Machine-learning estimates, not calculations

At the surrogate r2SCAN+rVV10 level, a cubic scandium dodecaboride (110)/monoclinic zirconium trisulfide (001) junction (remark: this method failed a lab check: work of separation) shows a work of separation per unit area of 1.57 J/m2. At the surrogate r2SCAN+rVV10 level, a trigonal SrZn$_{2}$P$_{2}$(0001)/cubic germanium(111) junction shows a work of separation per unit area of 1.35 J/m2. According to surrogate r2SCAN+rVV10, Fm-3m LuS(100) on Fd-3m HfMo2(100) has a work of separation per unit area of 2.86 J/m2. According to surrogate r2SCAN+rVV10, a β-Mo$_{2}$N(001)/tetragonal neodymium oxybromide (001) junction (remark: this method failed a lab check: work of separation) has a work of separation per unit area of 0.64 J/m2. According to surrogate r2SCAN+rVV10, a rhombohedral RbHoSe$_{2}$(11$\bar{2}$0)/cubic magnesium stannide (111) junction has a work of separation per unit area of 0.78 J/m2. At the surrogate r2SCAN+rVV10 level, a rhombohedral lithium cobalt oxide (10$\bar{1}$4)/cubic lead titanate (100) junction shows a work of separation per unit area of 2.4 J/m2. According to surrogate r2SCAN+rVV10, P63/mcm Ti5Si3(10-10) on P-421m AgYTe2(001) (remark: this method failed a lab check: work of separation) has a work of separation per unit area of 1.65 J/m2. At the surrogate r2SCAN+rVV10 level, a cubic lanthanum antimonide (100)/cubic iridium(110) junction shows a work of separation per unit area of 3.03 J/m2.